Output of a DFT surrogate for known or invented materials.

When AgMg(110)/LiNbO₃(112̄0) (lithium niobate structure) is calculated with ML-r²SCAN+rVV10 (remark: this method failed a lab check), the work of separation (WoS) is 1.07 J/m2.
When BaHCl(001) contacted by WN(101̄0) is calculated with ML-r²SCAN+rVV10 with HSE06 band edges (remark: this method failed a lab check), the Φ_Bn is 3.04 eV.
We ran ML-r²SCAN+rVV10 with HSE06 band edges on Nb(110)/Ga₂O₃(112̄0) (corundum structure) and found that its Φ_Bn is 0.30 eV.
When a (011) slab of Mn₃In₇Fe₁₅Co₂₁ (Pmmm) is calculated with ML-DFT (r2SCAN), the WF is 4.24 eV.
When RbSrBe2(BO3)2F (Imm2) is calculated with ML-hybrid DFT (HSE06), the ε_∞ is 2.47.
We ran ML-hybrid DFT (HSE06) on ordered SrAl₀.₅Ga₁.₅O₄ (Ama2) and found that its static dielectric constant ε_0 is 10.7.
When Na₃Be₃Al₂V₅O₂₀ (I4̄) is calculated with ML-r²SCANh, the formation enthalpy is -2.72 eV atom⁻¹.
When a (110) slab of Y₅Ru₂O₁₂ (I4̄3m) (from the bulk band edges) is calculated with ML-hybrid DFT (HSE06), the ionization potential is 4.93 eV.
When Co2TiSi (Pnma) is calculated with ML-r²SCAN+D4, from the Fermi surface, the mean free-carrier plasma frequency ω_pl is 1.79 eV.
We ran ML-DFT (r2SCAN) on crystalline PtTa/a-HfO₂ (remark: a learned potential made the glass; this method failed a lab check) and found that its eWF is 4.20 eV.
We ran an ML model of a dielectric-dependent hybrid with spin–orbit coupling on NaNbO3/CaHf0.75Sn0.25O3 on AgNbO3(001) (remark: this method failed a lab check) and found that its valence band discontinuity ΔE_v (positive if higher in the first layer) is 0.43 eV.
When LiIn₃Sb₂Te₂ (Fmm2) is calculated with ML-HSE06+D3, the formation enthalpy is -0.42 eV atom⁻¹.
When La₁₀Zn₆O₂₁ (Pm) is calculated with ML-r²SCAN+U+rVV10, the electron band mass is 0.64 m0.
We ran ML-hybrid DFT (HSE06) on sulfur-site arsenic in PdGeS₃ (C2/m) (remark: further charges may be stable) and found that its acceptor level (-1/0) above E_v is 1.18 eV.
We ran ML-r²SCAN+rVV10 on BaCaHgSbP (Cm) and found that its electron band mass is 0.30 m0.
When Li₃TiGa₃O₈ (R3̄m) is calculated with ML-DFT (r2SCAN) (remark: without LO-TO splitting), the highest Γ-point phonon frequency is 678 cm-1.